Predictions of a model fitted to DFT for possibly hypothetical materials (not calculations).

[ML-r2SCAN+rVV10] P42/mnm TaO2(100) on P21/c TaON(11-1) (remark: this method failed a lab check): work of separation = 2.71 J/m²
[ML-r2SCAN+rVV10] monoclinic Y2Si2O7 (110) with a cubic LaMg (100) overlayer (remark: this method failed a lab check): work of separation = 1.05 J/m²
[ML-r2SCAN+rVV10] cubic Pr2O3 (110) with a TaN (10-10) (P-62m) overlayer, coincidence cell 2 (remark: this method failed a lab check): work of separation = 2.57 J/m²
[ML-r2SCAN+rVV10] hexagonal Sc2O2S (0001) with a trigonal MgI2 (0001) overlayer, coincidence cell 2 (remark: this method failed a lab check): work of separation = 0.23 J/m²
[ML-r2SCAN+rVV10] tetragonal Si3Ge (110) [diamond structure (100)] with an orthorhombic InSbS3 (001) overlayer, coincidence cell 2 (remark: this method failed a lab check): work of separation = 1.00 J/m²
[ML-r2SCAN+rVV10] cubic C (100) with a tetragonal InGaP2 (100) [zincblende (110)] overlayer (remark: this method failed a lab check): work of separation = 3.09 J/m²
[ML-r2SCAN+rVV10] orthorhombic MoO3 (100) with a hexagonal Mg (0001) overlayer (remark: this method failed a lab check): work of separation = 3.20 J/m²
[ML-r2SCAN+rVV10] monoclinic ZrMo2O8 (20-1) with a cubic ScPt (110) overlayer (remark: this method failed a lab check): work of separation = 2.40 J/m²